Machine-learning estimates, not calculations

Crystal  Functional  Remark  Work of separation [J/m²]
dimolybdenum carbide (010) [Pbcn]/TiIr3(111) [Pm-3m] junction  ML-estimated r2SCAN+rVV10  -  5.1
Cu3Au(111) on KCl(110) (rock salt structure)  ML-estimated r2SCAN+rVV10  this method failed a lab check: a work of adhesion's change between two substrates  0.5
I41/amd Sn(110) on P-3m1 ZrTe2(0001)  ML-estimated r2SCAN+rVV10  -  0.4
Pmmn Ag3Sn(001) on P63/mmc VP(10-10)  ML-estimated r2SCAN+rVV10  -  1.5
actinium dihydride (110) [Fm-3m]/Sr2SnS4(010) [Ama2] junction  ML-estimated r2SCAN+rVV10  this method failed a lab check: work of separation  1.8
P6/mmm YCu5(11-21) on P3121 AlPO4(0001)  ML-estimated r2SCAN+rVV10  this method failed a lab check: work of separation  1.9
titanium diboride (10-11) [P6/mmm]/silicon carbide (110) [F-43m] junction  ML-estimated r2SCAN+rVV10  this method failed a lab check: work of separation  3.5
cadmium oxide (100) [Fm-3m]/strontium selenide (100) [Fm-3m] junction  ML-estimated r2SCAN+rVV10  -  0.7
iridium(001) bonded to ilmenite-type zinc metatitanate (0001)  ML-estimated r2SCAN+rVV10  this method failed a lab check: a work of adhesion's change between two substrates  1.3
gold(110) [Fm-3m]/Ba2ZnO3(001) [C2/c] junction  ML-estimated r2SCAN+rVV10  this method failed a lab check: work of separation  1
barium trisulfide (100) [P-42_1m]/calcium orthogermanate (101) [Pnma] junction  ML-estimated r2SCAN+rVV10  -  0.9
TbMg(100) [Pm-3m]/gallium nitride (10-10) [P6_3mc] junction  ML-estimated r2SCAN+rVV10  this method failed a lab check: work of separation  3